Machine-learning estimates, not calculations

crystal  space group  case  functional  result
4H-silicon carbide  #186  In_C-P_C complex  ML-hybrid DFT (HSE06)  pairing energy (energy released on pairing) for In_C[+1] + P_C[+1] → (In_C-P_C)[+2] -0.21 eV
theta-alumina  -  Be_Al-P_Al complex  surrogate hybrid DFT (HSE06)  pairing energy (energy released on pairing) for Be_Al[-1] + P_Al[+2] → (Be_Al-P_Al)[+1] 1.2 eV
diamond cubic silicon  #227  Se_Si-Fe_i complex  estimated hybrid DFT (HSE06)  pairing energy (energy released on pairing) for Se_Si[+1] + Fe_i[+1] → (Se_Si-Fe_i)[+2] 0.16 eV
monoclinic hafnium oxide  -  V_Hf-N_i complex  estimated hybrid DFT (HSE06)  pairing energy (energy released on pairing) for V_Hf[-1] + N_i[+2] → (V_Hf-N_i)[+1] 4.51 eV